Formula, Symmetry, System, Method, Remark, Result
amorphous Ge0.31Te0.47S0.22, -, -, ML-r²SCAN+rVV10, a learned potential made the glass, modulus of elasticity in tension 20.8 GPa
TiRe contact to AlGaN2(0001), -, -, ML-DFT-r2SCAN, -, areal energy density of the interface 1.06 J m-2
Cd in Co at 450 K, -, -, ML-DFT-r2SCAN, -, ΔG_seg at grain boundaries -0.68 eV
LaSc0.5Y0.5O3/PbZr0.75Ti0.25O3 on BiAl0.25Sc0.75O3(001), -, -, an ML model of a dielectric-dependent hybrid + spin-orbit coupling, this method failed a lab check, valence band lineup (LaSc0.5Y0.5O3 measured from PbZr0.75Ti0.25O3) -0.92 eV
MnCa2Mo4O16, P21/c, -, ML-r²SCAN+U and HSE06, -, static dielectric constant κ 9.4
P63/mmc Co(0001) on P42/nmc HgI2(001), -, -, ML-r²SCAN+rVV10 with HSE06 band edges, this method failed a lab check, n-type Schottky barrier height 0.03 eV
NaNH2SO3, Pbcm, "(010) surface, from the bulk band edges", ML-DFT-HSE06, -, ionization potential 8.13 eV
Ta3Al2C(110) [P4_132]/KYS2(10-14) [R-3m] Schottky contact, -, -, ML-r²SCAN+rVV10 with HSE06 band edges, this method failed a lab check, n-type Schottky barrier height 0.62 eV